1. Nb (100) covered by Li$_{2}$S (110): ML-r2SCAN+rVV10 (remark: this method failed a lab check) work of separation 1.44 J/m²
2. NbSi$_{2}$ (0001) covered by Sr$_{2}$Nb$_{5}$O$_{9}$ (001): ML-r2SCAN+rVV10 (remark: this method failed a lab check) work of separation 1.86 J/m²
3. hexagonal MoTe$_{2}$ (0001) covered by δ-NbN (100): ML-r2SCAN+rVV10 (remark: this method failed a lab check) work of separation 0.83 J/m²
4. GeSb$_{2}$Te$_{4}$ (0001) covered by TiAl (001): ML-r2SCAN+rVV10 (remark: this method failed a lab check) work of separation 2.55 J/m²
5. Cu$_{2}$ZnSiS$_{4}$ (010) covered by CoSi$_{2}$ (111): ML-r2SCAN+rVV10 (remark: this method failed a lab check) work of separation 0.82 J/m²
6. tetragonal ZrO$_{2}$ (001) covered by ScSb (100): ML-r2SCAN+rVV10 (remark: this method failed a lab check) work of separation 0.95 J/m²
7. BaSrTi$_{2}$O$_{6}$ (110) [perovskite (100)] covered by Cu$_{2}$ZnSiTe$_{4}$ (103): ML-r2SCAN+rVV10 (remark: this method failed a lab check) work of separation 0.64 J/m²
8. grossite calcium dialuminate (100)/orthorhombic lanthanum chromite (100) stack: ML-r2SCAN+rVV10 (remark: this method failed a lab check) work of separation 1.63 J/m²
9. cubic GaN (110) covered by PtTe (0001): ML-r2SCAN+rVV10 (remark: this method failed a lab check) work of separation 0.58 J/m²
10. Mg$_{2}$Ge (110) covered by hexagonal MoTe$_{2}$ (0001): ML-r2SCAN+rVV10 (remark: this method failed a lab check) work of separation 0.39 J/m²
11. Ba$_{2}$ZnAs$_{2}$ (010) covered by Mo$_{2}$N (001): ML-r2SCAN+rVV10 (remark: this method failed a lab check) work of separation 1.18 J/m²
12. F-43m ScPtSb(110) on R-3c Ga2O3(01-12): ML-r2SCAN+rVV10 (remark: this method failed a lab check) work of separation 1.55 J/m²
13. P-4m2 AlInP2(112) [zincblende (110)] on P-43m Cu3TaTe4(110): ML-r2SCAN+rVV10 (remark: this method failed a lab check) work of separation 0.73 J/m²
14. Fm-3m NaF(100) on Pnma NiSi(011): ML-r2SCAN+rVV10 (remark: this method failed a lab check) work of separation 0.64 J/m²
15. hexagonal BN (0001) covered by Y$_{2}$Ge$_{2}$O$_{7}$ (100): ML-r2SCAN+rVV10 (remark: this method failed a lab check) work of separation 0.28 J/m²
16. Im-3m Fe(110) on P63/mmc WSe2(0001): ML-r2SCAN+rVV10 (remark: this method failed a lab check) work of separation 1.12 J/m²
17. I-42d MgGeP2(001) on P63/mmc MoS2(0001), fit 2: ML-r2SCAN+rVV10 (remark: this method failed a lab check) work of separation 0.31 J/m²
18. Fm-3m Al(111) on Pnma SnSe(100): ML-r2SCAN+rVV10 (remark: this method failed a lab check) work of separation 0.57 J/m²
19. ZnAl$_{2}$S$_{4}$ (100) covered by AuSn$_{4}$ (010): ML-r2SCAN+rVV10 (remark: this method failed a lab check) work of separation 0.61 J/m²
20. CaMg$_{2}$As$_{2}$ (10$\bar{1}$1) covered by CuCrO$_{2}$ (1$\bar{1}$02): ML-r2SCAN+rVV10 (remark: this method failed a lab check) work of separation 1.00 J/m²
21. KSmS$_{2}$ (10$\bar{1}$4) covered by Ru (10$\bar{1}$0): ML-r2SCAN+rVV10 (remark: this method failed a lab check) work of separation 1.76 J/m²
22. BaZrO$_{3}$ (100) covered by trigonal La$_{2}$O$_{3}$ (0001): ML-r2SCAN+rVV10 (remark: this method failed a lab check) work of separation 1.45 J/m²
23. Pd$_{3}$P$_{2}$S$_{8}$ (0001) covered by SrGeO$_{3}$ (10$\bar{1}$): ML-r2SCAN+rVV10 (remark: this method failed a lab check) work of separation 0.21 J/m²
24. Fm-3m SrO(100) on R-3m B6P(10-11): ML-r2SCAN+rVV10 (remark: this method failed a lab check) work of separation 0.64 J/m²